amorphous SiC$_{0.493}$ (ρ = 2.486 g/cm³) / ML-r2SCAN+rVV10 (remark: a learned potential made the glass) / Young's modulus: 171 GPa
Zn(P$_3$)$_2$ in No. 5 / ML-r²SCAN / m$_h$: 0.5 m0
TaB$_2$/Si(001) contact / ML-r²SCAN / interfacial energy σ: 1.4 J m⁻²
amorphous B-doped TiO$_2$ (15 cation % B) / ML-r2SCAN+rVV10 (remark: a learned potential made the glass) / ΔE$_{form}$: -3.2 eV per atom
Y in Ni at 650 K / ML-r²SCAN / free energy of solute segregation to grain boundaries: -1.7 eV
ordered Ga$_{0.125}$Al$_{0.875}$Sb in No. 31, interstitial H atom ($\mathrm{H_{i}}$) / an ML model of the study of a defect (r2SCAN+rVV10, against HSE06's band edges) (remark: further charges may be stable) / E$_{form}$ (mid-gap Fermi level, growth conditions favoring the defect): 1.5 eV
Cs$_5$Mg$_3$Ni$_{13}$Au$_6$ in No. 38 / ML-r²SCAN / ω$_p$: 2.3 eV
Y$_{28}$Ga$_3$BSe$_{48}$ in No. 2 / ML-G0W0 with spin-orbit coupling / estimated bandgap: 2.3 eV
LaAg2GaS4 in I222 / ML-r²SCAN / G-modulus: 21 GPa
Ca$_3$SbP in No. 62 / ML-r2SCAN+rVV10 / m$_h$: 0.7 m0
TaAs$_2$(20$\bar{1}$) (C2/m) on a BiS$_2$(10$\bar{1}$) (C2/m) substrate / ML-r2SCAN+rVV10 with HSE06 band edges (remark: this method failed a lab check) / barrier height Φ$_{Bn}$: 0.6 eV
In$_{0.0625}$Ga$_{0.9375}$As/Cd$_{0.125}$Mg$_{0.875}$S$_{0.5}$Se$_{0.5}$, strained to InP (001) / ML-HSE06 + spin-orbit coupling (remark: this method failed a lab check) / electron barrier from In$_{0.0625}$Ga$_{0.9375}$As into Cd$_{0.125}$Mg$_{0.875}$S$_{0.5}$Se$_{0.5}$: 0.7 eV
AlAsO$_4$ in No. 136 / ML-r²SCAN (remark: without LO-TO splitting) / ω$_{max}$(Γ): 872 cm^-1
amorphous Zr60Si24Eu9Hf7 oxide / ML-r2SCAN+rVV10 (remark: a learned potential made the glass) / density ρ: 5.1 g/cm³
amorphous Pb-doped SiO$_2$ (7 cation % Pb) / ML-r2SCAN+rVV10 (remark: a learned potential made the glass) / density ρ: 2.6 g/cm³
Y$_3$ZrN$_4$ in No. 221, (110) slab / ML-r²SCAN / surface energy per unit area: 1.7 J m⁻²